# Estimates from a network trained on simulations for possibly hypothetical materials

MgScGaO4 [P2/m, #10], neutral vacant oxygen site (VO), μ_O at the O-rich limit; ML-r2SCAN; defect formation energy: 5.3 eV
LiMnP3O9 [P-1, #2], neutral vacant oxygen site (VO), μ_O at the O-rich limit; ML-r2SCAN; defect formation energy: 4.0 eV
Ru2MnSn [Fm-3m], neutral Ru vacancy, Ru-rich; ML-r2SCAN; defect formation energy: 0.9 eV
RbLuZnSe3 [Cmcm, #63], neutral vacant selenium site (VSe), μ_Se at the Se-rich limit; ML-r²SCAN+rVV10; defect formation energy: 3.3 eV
CaScAl4 [F-43m, #216], neutral vacant scandium site (VSc), μ_Sc at the Sc-rich limit; ML-r2SCAN; defect formation energy: 2.3 eV
ordered AgBiSe0.5S1.5 [Imm2, #44], neutral vacant selenium site (VSe), μ_Se at the Se-rich limit; ML-r²SCAN+rVV10; defect formation energy: 1.6 eV
Ag2O [Pn-3m, #224], neutral vacant silver site (VAg), μ_Ag at the Ag-rich limit; ML-r2SCAN; defect formation energy: 0.8 eV
CaNi5P2 [Immm, #71], neutral vacant phosphorus site (VP), μ_P at the P-rich limit; ML-r2SCAN; defect formation energy: 3.4 eV
ScZn2Si [P4/mmm, #123], neutral vacant silicon site (VSi), μ_Si at the Si-rich limit; ML-r2SCAN; defect formation energy: 1.8 eV
Ti3CN2 [Immm, #71], neutral vacant titanium site (VTi), μ_Ti at the Ti-rich limit; ML-r2SCAN; defect formation energy: 4.3 eV
Ba4CeW2N7 [I4/mmm, #139], neutral vacant nitrogen site (VN), μ_N at the N-rich limit; ML-r2SCAN; defect formation energy: 3.1 eV
SiB4CP4 [R3m], neutral B vacancy, B-rich; ML-r2SCAN; defect formation energy: 4.1 eV